We used a machine-learned model to estimate what the named method would give for every value below; these are not calculations or measurements. Some random noise has been added.

The short answer is that the surrogate r2SCAN meta-GGA segregation energy (energy change on moving the dopant from inside the semiconductor to its most stable interface site) for Sb at a site normally held by Ge at the boundary between Ge(111) and a film of Ta (remark: an idealized interface) is about -1.0 eV.
System: the Ag_i defect at the interface of Si(001) with an overlayer of TiIr (remark: an idealized interface); functional: surrogate r2SCAN meta-GGA; segregation energy (dopant energy at the best interface site minus that inside the semiconductor): -2.3 eV.
This section concerns CaSi on Ge(001) with one Li atom in an interstitial position at the interface (remark: an idealized interface), whose segregation energy (minimum dopant energy over interface sites minus its energy within the semiconductor) in surrogate r2SCAN meta-GGA is about -0.1 eV.
Within the surrogate r2SCAN meta-GGA approximation, the best-site segregation energy (interface minus semiconductor interior) for an interstitial Zn atom at the junction of Ti2Pd and Si(110) (remark: an idealized interface) takes the value -2.38 eV.
The table lists the surrogate r2SCAN meta-GGA minimum segregation energy (interface minus semiconductor interior, at the most favourable site) for the Zn_Si substitutional defect at the plane of contact between HfSn and Si(001) (remark: an idealized interface) as -1.4 eV.
For the Zr3Cu4Si2 (relaxed from COD 1539121)/Si(110) interface with an extra Pt atom between lattice sites (remark: an idealized interface), the segregation energy (energy change on moving the dopant from inside the semiconductor to its most stable interface site) expected from surrogate r2SCAN meta-GGA is about -2.3 eV.
For the Ru interstitial at the boundary between Si(111) and a film of W (remark: an idealized interface), surrogate r2SCAN meta-GGA gives the segregation energy (minimum dopant energy over interface sites minus its energy within the semiconductor) as -2.35 eV.
At the surrogate r2SCAN meta-GGA level, the interface segregation energy (lowest-energy interface site minus semiconductor bulk site) for an interstitial Nb atom at the interface that SiGe(110) forms with Ru2Si (remark: an idealized interface) is -1.5 eV.
We consider substitutional Se at the buried interface of La5Si3 (relaxed from COD 1531377)-covered Si(001) (remark: an idealized interface), for which the surrogate r2SCAN meta-GGA interface segregation energy is -4.10 eV.
The entry for the Au_i defect at an interface site in the TiRh3 (relaxed from COD 1537861)/Si(001) stack (remark: an idealized interface) records the surrogate r2SCAN meta-GGA segregation energy (negative when the best interface site is more stable than a site inside the semiconductor) as -2.98 eV.
The value we adopt for the surrogate r2SCAN meta-GGA interfacial dopant segregation energy of an interface between Zr5Ge3 and Si(110) containing an interstitial N atom (remark: an idealized interface) is -1.64 eV.
The surrogate r2SCAN meta-GGA number for the segregation energy per atom (most stable interface position minus a position inside the semiconductor) of Lu on Si(110) with Ge occupying one Si site at the interface (remark: an idealized interface) is 0.3 eV.
